These calculated values have been blurred a little, so none is exact

approximate HSE06 gives a nearest-neighbor pair of a S_O substitution and a Ba_Hf substitution in monoclinic HfO2 (remark: Ba_Hf–S_O(+4) may not be converged; the host may rearrange around Ba_Hf(0)) a complex binding energy for total charge +4 of 3.65 eV.
approximate HSE06 gives a nearest-neighbor pair of a H_i interstitial and substitutional C on the Si sublattice in zinc-blende SiC a binding energy for E_F pinned at the conduction band's bottom of 1.47 eV.
approximate HSE06 gives the 1NN complex of a vacant Al site with C occupying one Al site in corundum (Al2O3) (remark: C_Al–v_Al(-5) may not be converged; the host may rearrange around C_Al(-2); v_Al can rearrange into a lower defect) a binding energy for C_Al(-2) + v_Al(-3) → C_Al–v_Al(-5) of -1.67 eV.
approximate HSE06 predicts that C on N's site next to Zn on Ga's site in wurtzite GaN [P63mc] has a binding energy of the -1 complex of 0.24 eV.
approximate HSE06 gives a complex of aluminum substituting for gallium and an extra, interstitial oxygen atom in β-Ga2O3 a binding energy in the neutral charge state of 0.29 eV.
approximate HSE06 gives Al at a site normally held by In directly beside W substituting for In in cubic In2O3 a binding energy (positive if they attract) (between neutral defects) of -0.05 eV.
approximate HSE06 predicts that Ca replacing an Al atom paired with S in place of one N atom in wurtzite AlN has a binding energy (positive if they attract) (between neutral defects) of 4.47 eV.
approximate HSE06 gives the Ta_Hf-V_Zr complex in HfZrO4 [Pc] (an ordered alloy) (remark: some electrons of Ta_Hf–v_Zr(-7) may be the host's own; Ta_Hf–v_Zr(-7) may not be converged; Ta_Hf–v_Zr can rearrange into a lower defect; some electrons of Ta_Hf(-3) may be the host's own; v_Zr can rearrange into a lower defect) a binding energy of the -7 complex of -0.88 eV.
approximate HSE06 predicts that P substituting for Si directly beside the P-on-Si substitution in Si-I has a binding energy (positive if they attract) (P_Si(+1) + P_Si(+1) + e⁻ → P_Si–P_Si(+1)) of -0.71 eV.
approximate HSE06 gives Al on Zr's site next to Ga on Zr's site in monoclinic ZrO2 a pair binding energy at total charge 0 of 1.39 eV.